LaTiPt$_{2}$Mg [I-4m2] by ML-r2SCAN → cohesive energy 5.25 eV atom⁻¹
Zr3Co3SbGe2 [P-62m] by ML-r2SCAN → net magnetization 0.001 μB per atom
ordered Sr0.5Ca0.5In2As2 [Pmn21] by ML-r²SCAN+rVV10 shifted to the HSE06 gap → direct absorption edge (α = 10 μm⁻¹) 1.84 eV
VPd3 on Ge(110) by ML-r²SCAN with HSE06 band edges (remark: this method failed a lab check) → Schottky barrier Φ$_{p}$ 0.03 eV
glassy Ge$_{38}$As$_{42}$Te$_{15}$S$_{5}$ by ML-r²SCAN+rVV10 (remark: a learned potential made the glass) → avg. bond length 2.515 Å
AcInTeSe [I-4m2], calculated at 300 K by ML-r2SCAN → lattice thermal conductivity of a polycrystal with 100 nm grains 0.88 W/m-K
amorphous Na47Al27P20Pb6 oxide by ML-r²SCAN+rVV10 (remark: a learned potential made the glass) → cation coordination number (mean) 4.64
Mg3PdAl3Sn2 [P-62m] by ML-r2SCAN → min. plasma freq. 3.86 eV